{"formula": "Sr2Ge(PO4)(P2O7)", "sg": "#11", "xc": "ML-r2SCAN+U", "me* [m₀]": 6}
{"formula": "Nd3In4Si2", "sg": "#12", "xc": "ML-r2SCAN meta-GGA", "Drude plasma energy ħΩ_p [eV]": 3.3}
{"formula": "amorphous Mg48Si31Sr21 oxynitride with 21% N", "xc": "ML-r2SCAN meta-GGA", "remark": "a learned potential made the glass", "predicted Eg including tail states [eV]": 2.9}
{"formula": "ZrSiS/single-layer MoS2", "xc": "ML-r2SCAN+rVV10 with HSE06 band edges", "remark": "this method failed a lab check", "Schottky barrier to the conduction band [eV]": 0.7}
{"formula": "In0.5Al0.3125Ga0.1875As/InAs0.6875P0.3125 on GaAs(110)", "xc": "ML-HSE06 + spin-orbit coupling", "remark": "this method failed a lab check", "hole barrier from In0.5Al0.3125Ga0.1875As into InAs0.6875P0.3125 [eV]": -0.2}
{"formula": "MgPd2F9", "sg": "#5", "xc": "ML-r2SCAN meta-GGA", "remark": "without LO-TO splitting", "top zone-centre optical mode [cm^-1]": 614}
{"formula": "Y4SBe3", "sg": "#139", "case": "S–Y antisite pair, charge: 0", "xc": "ML-r2SCAN meta-GGA", "defect formation energy E_form of a closely spaced antisite pair [eV]": 4.6}
{"formula": "InAl2S4", "sg": "#227", "xc": "ML-r2SCAN meta-GGA", "Drude plasma energy ħΩ_p [eV]": 3.0}
{"formula": "CeThAl2CS5", "sg": "#6", "xc": "ML-r2SCAN and r2SCAN+rVV10", "high-frequency dielectric constant": 8}
{"formula": "Ni3B8W15C6N4", "sg": "#166", "xc": "ML-r2SCAN meta-GGA", "formation energy from the elements [eV atom⁻¹]": -0.3}
{"formula": "Si0.25Ge0.75/AlAs on Si0.5625Ge0.4375(001)", "xc": "ML-HSE06 + spin-orbit coupling", "remark": "this method failed a lab check", "electron barrier from Si0.25Ge0.75 into AlAs [eV]": -0.1}
{"formula": "a-InGeSe (atomic ratio In:Ge:Se = 25:10:65)", "xc": "ML-r2SCAN with HSE06's shift", "remark": "a learned potential made the glass; this method failed a lab check", "predicted band gap energy by the Tauc method [eV]": 1.5}
{"formula": "COCl", "sg": "P212121", "xc": "ML-r2SCAN+D4", "K0 [GPa]": 10}
{"formula": "SiO2", "sg": "I-42d", "case": "C on O's site", "xc": "ML-HSE06 hybrid DFT", "remark": "further charges may be stable", "ε(−1/0) − Ev [eV]": 5.5}
{"formula": "a-Hf–Lu–Si–O–N (17.7 at.% Hf, 15 at.% Lu, 4.9 at.% Si, 51.8 at.% O and 10.6 at.% N)", "xc": "ML-r2SCAN meta-GGA", "remark": "a learned potential made the glass", "ε(0)": 17}
{"formula": "KLaSiSe4", "sg": "#2", "xc": "ML-r2SCAN meta-GGA", "remark": "without LO-TO splitting", "top zone-centre optical mode [cm^-1]": 452}
{"formula": "CoSn2 on BeTe(001)", "xc": "ML-r2SCAN meta-GGA", "γ_int [J/m^2]": 0.6}
{"formula": "La3Ir2V4", "sg": "C2/m", "xc": "ML-r2SCAN meta-GGA", "shear modulus of elasticity [GPa]": 27}
{"formula": "Rb2GdYSe4", "sg": "#164", "case": "(10-10) facet, from the bulk band edges", "xc": "ML-r2SCAN+rVV10", "ionization potential (IP) [eV]": 4.6}
{"formula": "Si2GeTe3Se12", "sg": "#1", "xc": "ML-r2SCAN+rVV10", "formation energy from the elements [eV atom⁻¹]": -0.2}
{"formula": "a-Ge14.3Ta13.3Pb3.6La1.3O67.5", "xc": "ML-r2SCAN+rVV10", "remark": "a learned potential made the glass", "density ρ [g/cm^3]": 6.1}
{"formula": "V2Cr2C3", "sg": "C2/m", "case": "(101) surface", "xc": "ML-r2SCAN meta-GGA", "electron work function [eV]": 4.3}
{"formula": "a-Zn20.3In12.8Ga11O55.9", "xc": "ML-r2SCAN+rVV10", "remark": "a learned potential made the glass", "elastic modulus (E) [GPa]": 100}
{"formula": "MgS1−xTex (x = 0.6875)/InxAl1−xAs (x = 0.4375) heterojunction, pseudomorphic on GaSb(001)", "xc": "ML-HSE06 + spin-orbit coupling", "remark": "this method failed a lab check", "electron barrier from MgS0.3125Te0.6875 into In0.4375Al0.5625As [eV]": -0.8}
{"formula": "Ti5Co", "sg": "#65", "xc": "ML-r2SCAN meta-GGA", "Drude plasma energy ħΩ_p [eV]": 2.7}
{"formula": "In0.6875Ga0.3125As/Hg0.5Zn0.5Se on GaSb(001)", "xc": "ML-HSE06 + spin-orbit coupling", "remark": "this method failed a lab check", "hole barrier from In0.6875Ga0.3125As into Hg0.5Zn0.5Se [eV]": 0.4}
{"formula": "Na4AlCd8Ga3Te16", "sg": "#4", "case": "sodium-on-cadmium antisite, growth conditions most conducive to defect formation", "xc": "ML-r2SCAN with HSE06 band edges", "remark": "further charges may be stable", "midgap formation energy [eV]": 0.3}
{"formula": "Ca4NF5", "sg": "#71", "xc": "ML-r2SCAN meta-GGA", "shear modulus of elasticity [GPa]": 42}
{"formula": "a-Al23.9P10Si1.8O64.3", "xc": "ML-r2SCAN meta-GGA", "remark": "a learned potential made the glass", "ε(0)": 6.2}
{"formula": "InGaP2", "sg": "#33", "case": "indium-site tin", "xc": "ML-HSE06 hybrid DFT", "remark": "further charges may be stable", "ε(0/+1) − Ev [eV]": 1.8}
{"formula": "Ba2Sr3In6B4P10", "sg": "P2/m", "xc": "ML-r2SCAN+rVV10", "remark": "without LO-TO splitting", "top zone-centre optical mode [cm^-1]": 1009}
{"formula": "NiPd6Al2", "sg": "#164", "xc": "ML-r2SCAN meta-GGA", "formation energy from the elements [eV atom⁻¹]": -0.5}